crystal; space group; method; hole polaron binding energy [meV]
Ba2CeO4; Pbam; ML-r2SCAN; 271